Surrogate-model predictions

crystal; symmetry; system; theory; result
bixbyite In2O3; Ia-3; I on O's site next to N on O's site; ML-HSE06; binding energy (positive if they attract) (Fermi level at mid-gap) 0.23 eV
4H-SiC; -; defect pair of beryllium replacing silicon and bromine replacing carbon; ML-estimated HSE06; binding energy (positive if they attract) (Be_Si(-2) + Br_C(+3) → Be_Si–Br_C(+1)) 4.36 eV
low quartz (SiO2); -; defect pair of fluorine replacing oxygen and zinc replacing silicon; estimated HSE06; binding energy (positive if they attract) (Fermi level at mid-gap) 4 eV
ceria (CeO2); Fm-3m, #225; defect pair of silicon replacing oxygen and fluorine in an interstitial position; surrogate HSE06; binding energy (positive if they attract) (Si_O(+2) + F_i(-1) → Si_O–F_i(+1)) 1.37 eV
β-Ga2O3; -; defect pair of manganese replacing gallium and sulfur replacing oxygen; surrogate HSE06; binding energy (positive if they attract) (between neutral defects) 0.14 eV
hexagonal BN; -; defect pair of calcium replacing boron and strontium replacing boron; ML-predicted HSE06; binding energy (positive if they attract) (Ca_B(-1) + Sr_B(-1) → Ca_B–Sr_B(-2)) 0.22 eV
alpha-GaN; -; defect pair of fluorine replacing nitrogen and beryllium in an interstitial position; surrogate HSE06; binding energy (positive if they attract) (F_N(0) + Be_i(+2) + 2 e⁻ → F_N–Be_i(0)) 1.22 eV
2H-WS2; -; defect pair of aluminum replacing tungsten and hafnium replacing tungsten; ML-predicted HSE06; binding energy (positive if they attract) (Al_W(-1) + Hf_W(-1) → Al_W–Hf_W(-2)) -0.04 eV
rhombohedral LaAlO3; R-3c; N on O's site next to interstitial Be; ML-HSE06; binding energy (positive if they attract) (N_O(-1) + Be_i(+2) → N_O–Be_i(+1)) 1.2 eV
diamond cubic Si; Fd-3m, #227; defect pair of a chromium substitutional and a germanium substitutional; ML-predicted HSE06; binding energy (positive if they attract) (between neutral defects) 0.06 eV
monoclinic HfO2; -; defect pair of nickel replacing hafnium and nitrogen in an interstitial position; ML-predicted HSE06; binding energy (positive if they attract) (Ni_Hf(-2) + N_i(+1) → Ni_Hf–N_i(-1)) 1.79 eV
cubic BAs; -; defect pair of oxygen replacing arsenic and oxygen replacing arsenic; ML-estimated HSE06; binding energy (positive if they attract) (O_As(-1) + O_As(0) → O_As–O_As(-1)) 0.92 eV
alpha-SnO; -; defect pair of lutetium replacing tin and a missing tin atom; ML-predicted HSE06; binding energy (positive if they attract) (Lu_Sn(-1) + v_Sn(-2) + h⁺ → Lu_Sn–v_Sn(-2)) 0.1 eV
zinc-blende CdTe; F-43m; Ge on Cd's site next to Na on Cd's site; surrogate HSE06; binding energy (positive if they attract) (Ge_Cd(+2) + Na_Cd(-1) → Ge_Cd–Na_Cd(+1)) 0.67 eV
InGaZnO4; P2/m, #10; defect pair of lanthanum replacing indium and strontium replacing zinc, atomically ordered alloy; ML-predicted HSE06; binding energy (positive if they attract) (Fermi level at the valence band's top) -0.08 eV
rutile TiO2; P42/mnm, #136; defect pair of niobium replacing titanium and silicon replacing oxygen; surrogate HSE06; binding energy (positive if they attract) (Fermi level at mid-gap) -0.02 eV
hafnon (HfSiO4); -; defect pair of tin replacing silicon and tellurium replacing oxygen; estimated HSE06; binding energy (positive if they attract) (Sn_Si(0) + Te_O(+3) → Sn_Si–Te_O(+3)) 1.01 eV
zinc-blende GaP; -; defect pair of arsenic replacing phosphorus and nickel in an interstitial position; surrogate HSE06; binding energy (positive if they attract) (between neutral defects) 0.12 eV
tetragonal SrTiO3; I4/mcm, #140; defect pair of tantalum replacing titanium and zinc replacing strontium; surrogate HSE06; binding energy (positive if they attract) (Ta_Ti(+1) + Zn_Sr(-2) → Ta_Ti–Zn_Sr(-1)) 0.1 eV
rutile GeO2; P42/mnm, #136; defect pair of manganese replacing germanium and antimony replacing germanium; ML-predicted HSE06; binding energy (positive if they attract) (Mn_Ge(-1) + Sb_Ge(+1) → Mn_Ge–Sb_Ge(0)) 0.58 eV
zinc-blende GaAs; -; defect pair of beryllium replacing gallium and indium replacing gallium; ML-estimated HSE06; binding energy (positive if they attract) (Be_Ga(-1) + In_Ga(0) → Be_Ga–In_Ga(-1)) 0.02 eV
ZrSiO4; I41/amd, #141; defect pair of arsenic replacing zirconium and rhenium replacing zirconium; surrogate HSE06; binding energy (positive if they attract) (Fermi level at the valence band's top) -0.78 eV
wurtzite ZnO; P63mc, #186; defect pair of lanthanum replacing zinc and a missing zinc atom; estimated HSE06; binding energy (positive if they attract) (La_Zn(+1) + v_Zn(-2) → La_Zn–v_Zn(-1)) 1.47 eV
ordered Hf0.5Zr0.5O2; Pc, #7; defect pair of nitrogen replacing oxygen and selenium replacing oxygen, atomically ordered alloy; surrogate HSE06; binding energy (positive if they attract) (Fermi level at the host's own trapped hole's level) -2.89 eV
rutile SnO2; P42/mnm, #136; defect pair of aluminum replacing tin and phosphorus replacing tin; ML-predicted HSE06; binding energy (positive if they attract) (Al_Sn(+1) + P_Sn(+1) → Al_Sn–P_Sn(+2)) 0.4 eV
alpha-Al2O3; R-3c, #167; defect pair of yttrium replacing aluminum and cobalt in an interstitial position; ML-HSE06; binding energy (positive if they attract) (Fermi level at the valence band's top) -0.1 eV
wurtzite AlN; -; defect pair of antimony replacing aluminum and titanium replacing aluminum; ML-estimated HSE06; binding energy (positive if they attract) (Sb_Al(0) + Ti_Al(0) → Sb_Al–Ti_Al(0)) 0.6 eV
molybdenite (MoS2); P63/mmc, #194; defect pair of carbon replacing sulfur and strontium replacing molybdenum; estimated HSE06; binding energy (positive if they attract) (C_S(0) + Sr_Mo(-1) → C_S–Sr_Mo(-1)) 1.08 eV
monoclinic ZrO2; P21/c; Ga on Zr's site next to interstitial Co; ML-HSE06; binding energy (positive if they attract) (between neutral defects) 3.99 eV
sinoite (Si2N2O); -; defect pair of aluminum replacing silicon and beryllium replacing silicon; ML-HSE06; binding energy (positive if they attract) (Fermi level at the conduction band's bottom) -1.52 eV
β-Si3N4; -; defect pair of aluminum replacing silicon and lithium in an interstitial position; surrogate HSE06; binding energy (positive if they attract) (Fermi level at the conduction band's bottom) -0.27 eV